Rough figures, taken from calculations and perturbed at random

| Formula | Space group | System | Theory | Remark | Result |
|---|---|---|---|---|---|
| HfO2 | Pca21 | nearest-neighbour pair of the N-on-O substitution and a vacancy on the O sublattice | approximate HSE06 | a level of N_O–v_O may be missing | stabilization energy of the pair in N_O(-1) + v_O(-2) → N_O–v_O(-3) 0.06 eV |
| h-BN | - | B on the N sublattice immediately neighbouring a single Be atom replacing B | approximate HSE06 | - | binding energy at E_F = the conduction band's bottom -2.06 eV |
| bulk 2H-WS2 | - | O_S substitution next to a V_S vacancy | approximate HSE06 | - | binding energy (positive if they attract) (Fermi level at the conduction band's bottom) 0.06 eV |
| silicon | - | nearest-neighbour pair of substitutional Ga on the Si site and substitutional Sb on the Si site | approximate HSE06 | - | energy released by the reaction Ga_Si(-1) + Sb_Si(+1) → Ga_Si–Sb_Si(0) 0.68 eV |
| monoclinic ZrO2 | - | 1NN complex of Ta occupying one Zr site with a single O vacancy | approximate HSE06 | - | neutral complex dissociation energy 0.34 eV |
| GaSb-I | - | Zn on Ga's site next to interstitial H | approximate HSE06 | - | complex binding energy with E_F at mid-gap 0.56 eV |
| α-Al2O3 | - | Cl_O-Hf_Al pair | approximate HSE06 | - | binding energy (positive if they attract) (Fermi level at the valence band's top) -0.42 eV |
| zircon, ZrSiO4 | - | nitrogen substituting for oxygen next to yttrium on the zirconium site | approximate HSE06 | the host may rearrange around N_O–Y_Zr(+1) | energy lowering upon pairing, N_O(+2) + Y_Zr(-1) → N_O–Y_Zr(+1) 0.75 eV |
| InGaZnO4 | P2/m | 1NN complex of Si occupying one Ga site with Al on the Zn sublattice, an ordered alloy | approximate HSE06 | - | reaction energy gain for Al_Zn(+1) + Si_Ga(+1) → Al_Zn–Si_Ga(+2) -0.16 eV |
| HfZrO4 | Pc | V_Zr defect directly beside one W atom in place of a host Hf atom, an ordered alloy | approximate HSE06 | some electrons of W_Hf–v_Zr(-7) may be the host's own; W_Hf–v_Zr(-7) may not be converged; some electrons of W_Hf(-3) may be the host's own; v_Zr can rearrange into a lower defect; a level of W_Hf–v_Zr may be missing | fixed-charge binding energy for W_Hf(-3) + v_Zr(-4) → W_Hf–v_Zr(-7) -1.3 eV |
| 4H-SiC | - | 1NN complex of interstitial F with an interstitial F atom | approximate HSE06 | - | binding energy for E_F pinned at mid-gap 0.21 eV |
| diamond (C) | - | C vacancy with a single Be atom replacing C as its nearest neighbour | approximate HSE06 | - | pair binding energy (Be_C(-2) + v_C(0) → Be_C–v_C(-2)) 3.65 eV |
| germanium | - | P_Ge substitutional defect immediately neighbouring a single Bi atom replacing Ge | approximate HSE06 | - | binding energy (positive if they attract) (Bi_Ge(+1) + P_Ge(+1) + 2 e⁻ → Bi_Ge–P_Ge(0)) 0.96 eV |
| rhombohedral LaAlO3 | - | strontium at a lanthanum site next to a vacancy on the lanthanum site | approximate HSE06 | - | defect-pair binding energy for Sr_La(-1) + v_La(-2) → Sr_La–v_La(-3) -0.59 eV |
| ZB GaAs | - | As atom occupying a Ga site paired with a Ga_As substitution | approximate HSE06 | - | complex binding energy for total charge -2 1.6 eV |
| rutile SnO2 | - | complex of the F-on-O substitution and the In-on-Sn substitution at nearest-neighbour separation | approximate HSE06 | - | binding energy associated with F_O(+1) + In_Sn(0) → F_O–In_Sn(+1) 0.32 eV |